A fitted model's guesses for known or invented materials (not simulated directly):

tetragonal Ga2AgSc3 (space group P4/mmm, no. 123) by ML-DFT (r2SCAN) -> formation energy -0.53 eV/atom
hexagonal SnAu2S3 (space group P6_3, no. 173), Sn_S center by ML-hybrid DFT (HSE06) (remark: further charges may be stable) -> transition level above valence band (+1/0) 0.65 eV
TiAl3/SiGe (110) by ML-r²SCAN with HSE06 band edges (remark: this method failed a lab check) -> electron barrier 0.54 eV
orthorhombic Ba3TeO4Cl2 (space group Amm2, no. 38) by ML-DFT (r2SCAN) -> static dielectric constant 11.4
HfMn8Al8Fe2Si8 (space group P4/mmm), Fe and Si on each other's sites, charge: 0 by ML-DFT (r2SCAN) -> energy to exchange two nearby atoms 1.25 eV
orthorhombic PtYb2Ge6 (space group Cmce, no. 64) by ML-DFT (r2SCAN) -> predicted band gap 0.00 eV
orthorhombic Sr3P4 (space group Fdd2, no. 43), S_P center by ML-r²SCAN+rVV10 with HSE06 band edges (remark: further charges may be stable) -> transition level above valence band (+1/0) 0.57 eV
amorphous BeHfO3/Si interface by ML-r²SCAN with hybrid band edges (remark: a learned potential made the glass; this method failed a lab check) -> electron barrier 1.87 eV
a-Ge–As–Te–Se (14 at.% Ge, 37 at.% As, 13 at.% Te and 36 at.% Se) by ML-r²SCAN+D3 (remark: a learned potential made the glass) -> formation energy -0.01 eV/atom
Zn0.625Mg0.375S0.875Te0.125/In0.0625Al0.8125Ga0.125As on Ge(110) by ML-HSE06 + SOC (remark: this method failed a lab check) -> hole barrier from the first layer into the second -0.99 eV
Cu3Al2CrO6 (space group C2/m) by ML-r²SCAN+U (remark: without LO-TO splitting) -> highest zone-center phonon frequency 775 cm-1
cubic CdCaSi(331) surface (space group F-43m, no. 216) by ML-r²SCAN+rVV10 -> surface energy 0.91 J/m2